* Ti4SiN2 (Cmcm), Si/Ti site exchange, charge: 0: ML-r2SCAN antisite pair formation energy (nearby sites) 4.41 eV